A fitted model's guesses for materials that may not exist:

| Crystal | Theory | Energy per unit area to separate the interface into unrelaxed slabs [J/m^2] |
|---|---|---|
| single-layer MoS2 on a VSe2 electrode | ML-r²SCAN+rVV10 | 0.31 |
| single-layer HfS2 on a RhTe2 electrode | ML-r²SCAN+rVV10 | 0.26 |
| single-layer GaTe on an In(101) electrode | ML-r²SCAN+rVV10 | 0.34 |
| single-layer GaTe on a Pd(111) electrode | ML-r²SCAN+rVV10 | 1.44 |
| single-layer MoSSe (S side down) on a Sc(0001) electrode | ML-r²SCAN+rVV10 | 3.03 |
| single-layer Sb2Te3 on a TiTe2 electrode | ML-r²SCAN+rVV10 | 0.26 |
| monolayer PtSe2 on Ti(11-20) | ML-r²SCAN+rVV10 | 5.71 |
| single-layer PdSe2 on a Td-WTe2 electrode | ML-r²SCAN+rVV10 | 0.28 |
| single-layer antimonene on a Ru(0001) electrode | ML-r²SCAN+rVV10 | 1.94 |
| monolayer MoTe2 on PtTe | ML-r²SCAN+rVV10 | 0.35 |
| monolayer BiOI on Tl(10-10) | ML-r²SCAN+rVV10 | 0.32 |
| monolayer Bi2Se3 on Td-MoTe2 | ML-r²SCAN+rVV10 | 0.26 |